Within ML-r²SCAN+rVV10, Tl2BeBr4 [Cmcm] is found to have a hole mass of 1.2 mₑ.
Within ML-HSE06+SOC, In$_{0.0625}$Al$_{0.75}$Ga$_{0.1875}$Sb/In$_{0.9375}$Al$_{0.0625}$As$_{0.4375}$P$_{0.5625}$ grown on InP(001) (remark: this method failed a lab check) is found to have a barrier height for holes going from In$_{0.0625}$Al$_{0.75}$Ga$_{0.1875}$Sb to In$_{0.9375}$Al$_{0.0625}$As$_{0.4375}$P$_{0.5625}$ of 0.8 eV.
LaH2 on 6H-SiC(0001) was studied in ML-r²SCAN with HSE06 band edges (remark: this method failed a lab check), where its φ$_{Bn}$ equals 0.6 eV.
Within ML-r²SCAN with HSE06 band edges, O on F's site in SrCuSF [P4/nmm] (remark: further charges may be stable) is found to have a (−1/0) acceptor level above the valence band of 0.1 eV.
a-Zn$_{57}$La$_4$Sb$_{39}$ (at.%) was studied in ML-r²SCAN+rVV10 (remark: a learned potential made the glass), where its formation energy equals 0.0 eV atom⁻¹.
the 1L ZrS$_2$/Sn (101) interface was studied in ML-r²SCAN+rVV10, where its unrelaxed separation energy per unit area equals 0.5 J/m^2.
a-SiO$_2$-GeO$_2$ (molar ratio 74:26) was studied in ML-r²SCAN+rVV10 (remark: a learned potential made the glass), where its density equals 2.6 g/cm^3.
amorphous B71W25P4 was studied in ML-r2SCAN (remark: a learned potential made the glass), where its formation energy equals 0.0 eV atom⁻¹.
Within ML-r2SCAN, a Pt$_3$Ni/HfO$_2$ stack, with 4.5 O/nm² at the interface (remark: a learned potential made the glass) is found to have an unrelaxed interfacial separation energy per unit area of 2.2 J/m^2.
Within ML-r²SCAN and HSE06, Ba3ZrSiO7 [P-1] is found to have an ε$_s$ of 18.
the 1L PtS$_2$/Ru (10$\bar{1}$1) interface was studied in ML-r²SCAN+rVV10, where its unrelaxed separation energy per unit area equals 2.5 J/m^2.
BaMn$_2$SeS [Pc] was studied in ML-r²SCAN+rVV10, where its isotope-pure κ$_{ph}$ at T = 300 K, averaged over directions (BTE, r2SCAN) equals 1.4 W m-1 K-1.